Properties predicted by machine learning for possibly hypothetical materials (not simulated directly):

We ran ML-r2SCAN with HSE06's shift on melt-quenched amorphous Y2O3-doped ZrO2 (7.5 mol% Y2O3) (remark: a learned potential made the glass; this method failed a lab check) and found that its refractive index n at λ = 633 nm is 2.169.
When melt-quenched amorphous Ta2O5-HfO2-MgO-Al2O3 (28.7 mol% Ta2O5, 14.7 mol% MgO and 4.7 mol% Al2O3, balance HfO2) is calculated with ML-r2SCAN with HSE06's shift (remark: a learned potential made the glass; this method failed a lab check), the refractive index n at λ = 633 nm is 2.049.
We ran ML-r2SCAN with HSE06's shift on amorphous Si68Ga23Y9 oxynitride with 78% N (remark: a learned potential made the glass; this method failed a lab check) and found that its refractive index n at λ = 633 nm is 2.044.
When melt-quenched amorphous SiO2-Al2O3-ZnO (16.3 mol% Al2O3 and 16.3 mol% ZnO, balance SiO2) is calculated with ML-r2SCAN with HSE06's shift (remark: a learned potential made the glass; this method failed a lab check), the refractive index n at λ = 633 nm is 1.551.
We ran ML-r2SCAN with HSE06's shift on melt-quenched amorphous Al2O3-Ta2O5-ZrO2-Nb2O5 (31.9 mol% ZrO2, 19.3 mol% Ta2O5 and 12.6 mol% Nb2O5, balance Al2O3) (remark: a learned potential made the glass; this method failed a lab check) and found that its refractive index n at λ = 633 nm is 1.996.
When amorphous In38P36B19Ir7 oxide is calculated with ML-r2SCAN with HSE06's shift (remark: a learned potential made the glass; this method failed a lab check), the refractive index n at λ = 633 nm is 1.751.
When melt-quenched amorphous Al0.77Si0.12B0.11O1.27N0.19 is calculated with ML-r2SCAN with HSE06's shift (remark: a learned potential made the glass; this method failed a lab check), the refractive index n at λ = 633 nm is 1.692.
We ran ML-r2SCAN with HSE06's shift on melt-quenched amorphous Al2O3-SrO-La2O3 (45.8 mol% Al2O3 and 6.9 mol% La2O3, balance SrO) (remark: a learned potential made the glass; this method failed a lab check) and found that its refractive index n at λ = 633 nm is 1.721.